Machine-learning estimates (not calculations)

- TeH9C11BrO [P212121, orthorhombic]: ML-r²SCAN + SOC spin-splitting strength α in the conduction band 0.106 eV Å